Surrogate-model predictions

[ML-predicted HSE06] HfO2 [Pca21], Ag occupying one Hf site and the Re_Hf substitutional defect on neighbouring sites: pair binding energy for a Fermi level at mid-gap = 0.91 eV
[surrogate HSE06] 3C-SiC, first-neighbour pair formed by substitutional Ru on the Si site and interstitial H: binding energy, neutral complex from neutral partners = 1.72 eV
[estimated HSE06] wurtzite AlN [P63mc], P substituting for N paired with the Mn-on-Al substitution at nearest-neighbour distance (remark: shallow levels aren't counted): (+2/+1) level measured from the valence band maximum = 1.01 eV
[estimated HSE06] crystalline InGaZnO4, with Ga and Zn ordered in rows, Re in place of one In atom paired with an extra, interstitial O atom (remark: shallow levels aren't counted): position of the +4/+3 level above the VBM = 0.96 eV
[surrogate HSE06] α-Al2O3, B_Al-Ti_Al complex: neutral complex dissociation energy = 0.32 eV
[ML-predicted HSE06] MgO [Fm-3m], F_i-H_i pair: binding energy (positive if they attract) (between neutral defects) = 5.65 eV
[ML-predicted HSE06] monoclinic ZrO2 [P21/c], substitutional Cl on the O sublattice next to substitutional Na on the Zr sublattice: binding energy (positive if they attract) (Cl_O(+1) + Na_Zr(+1) → Cl_O–Na_Zr(+2)) = 1.48 eV
[estimated HSE06] beta-Ga2O3 [C2/m], As on Ga's site next to Sr on Ga's site: energy gain upon As_Ga(+2) + Sr_Ga(0) → As_Ga–Sr_Ga(+2) = 0.53 eV
[ML-estimated HSE06] wurtzite GaN [P63mc], Sb at a Ga site paired with a Si atom occupying a Ga site: binding energy of the pair in charge state +2 = -0.56 eV
[ML-hybrid DFT (HSE06)] Si, complex formed by vanadium at an interstitial site and Pd at a substitutional site (remark: shallow levels aren't counted): transition level above valence band (+2/+1) = 0.04 eV
[estimated HSE06] β-Si3N4, Re on Si's site next to Ta on Si's site: binding energy for Re_Si(+1) + Ta_Si(+1) → Re_Si–Ta_Si(+2) = -0.26 eV
[estimated HSE06] zinc-blende InP [F-43m], Be_In-Y_In complex: binding energy (positive if they attract) (Fermi level at the conduction band's bottom) = 0.1 eV
[ML-HSE06] bixbyite Y2O3, C_Y-Zr_Y complex (remark: shallow levels aren't counted): transition level above valence band (+4/+3) = 0.08 eV
[estimated HSE06] low quartz (SiO2), C on O's site next to Sc on Si's site (remark: shallow levels aren't counted): E(+1/0) − E_VBM = 3.92 eV
[ML-HSE06] germanium, one Zn atom in place of a host Ge atom paired with H at an interstitial site at nearest-neighbour distance: binding energy (positive if they attract) (between neutral defects) = 1.77 eV